Surrogate-model predictions

R-3m PdCoO2(0001)/P63/mmc AuSn(0001) by ML-predicted r2SCAN+rVV10 => work of interfacial separation 3.36 J/m^2
P4/nmm ZrSiS(001)/R-3m Sb(01-15) by ML-predicted r2SCAN+rVV10 => work of interfacial separation 0.3 J/m^2
I-42m Zr3GeO8(001) on F-43m BN(100) by ML-predicted r2SCAN+rVV10 => work of interfacial separation 4.39 J/m^2
Cu(001) deposited on wurtzite-type AlN(10−10) by ML-predicted r2SCAN+rVV10 (remark: this method failed its lab check) => work of separation (WoS) 2.24 J/m^2
P21/c Pd7Se2(001) on P63/mmc Zr3Al3C5(0001) by ML-predicted r2SCAN+rVV10 => work of interfacial separation 3.41 J/m^2
F-43m CdTe(100)/P42/mnm TiO2(100) by ML-predicted r2SCAN+rVV10 => work of interfacial separation 0.38 J/m^2
I41/amd WB(001) on Fm-3m PaN(100) by ML-predicted r2SCAN+rVV10 => work of interfacial separation 2.95 J/m^2
Fd-3m LiZn(100)/Pca21 PtGeSe(010) by ML-predicted r2SCAN+rVV10 (remark: this method failed a lab check: work of separation) => work of interfacial separation 1.62 J/m^2
C2/m CoGe(001)/I4/mmm TiAl3(001) by ML-predicted r2SCAN+rVV10 => work of interfacial separation 4.32 J/m^2
P63/mmc Nb2GaC(0001)/R-3m B13C2(0001) by ML-predicted r2SCAN+rVV10 => work of interfacial separation 5.03 J/m^2
Cmcm TiSi2(001) on P-3m1 Nd2O2S(0001) by ML-predicted r2SCAN+rVV10 (remark: this method failed a lab check: work of separation) => work of interfacial separation 1.2 J/m^2
Ca(111) deposited on orthorhombic perovskite-type CaZrO3(001) by ML-predicted r2SCAN+rVV10 (remark: this method failed a lab check: a work of adhesion's change between two substrates) => work of separation (WoS) 1.14 J/m^2
Zr(0001) deposited on niobium monoxide-type NbO(110) by ML-predicted r2SCAN+rVV10 (remark: this method has passed no lab check, and failed one on pairs that react) => work of separation (WoS) 3.75 J/m^2
Fm-3m PtIn2(110) on Pm-3m Ca3PN(100) by ML-predicted r2SCAN+rVV10 (remark: this method failed a lab check: work of separation) => work of interfacial separation 1.32 J/m^2
P63/mmc WSe2(0001)/P212121 BaSiO3(001) by ML-predicted r2SCAN+rVV10 => work of interfacial separation 0.33 J/m^2
P42/mnm MoO2(001) on Pm-3m HoHg(100) by ML-predicted r2SCAN+rVV10 => work of interfacial separation 3.68 J/m^2